Estimates, from a fitted model

For each compound: ML-estimated volume per atom [Å³]; ML-estimated Debye characteristic temperature [K]; ML-estimated Vickers hardness [HV]
Li4H4Ba = 12.8 469 222
Sr3Hg5 = 28 154 136
Cs2InBr4 = 42 105 61
Ag7N2F3Cl2 = 17.1 144 85
K3V2BP4H2S17 (space group P21/c) = 22 236 201
ErTiGa = 21 311 434
LaCuSSe = 22 273 227
Co2As2C6O9 (space group P-43m) = 17.6 239 365
Zr0.85Hf0.15Sb2Te3NO6F = 19.3 226 270
LaCuIrO = 16.8 226 590
La3PMgS7 (space group P6_3, hexagonal) = 23 287 392
Cs6AlN3 = 32 117 151
ZnP4Si2Cd = 20 407 1064
Pr3CuSiN7 = 13.8 407 990
Y5Pt2In4 (space group Pbam) = 24 248 422
BaTb2Mn2Te7 = 31 175 172